# Machine-learning estimates for materials that may not exist

Ag4H5AsO16Se3 in P-1 | ML-r²SCAN | volume: 12 Å³/atom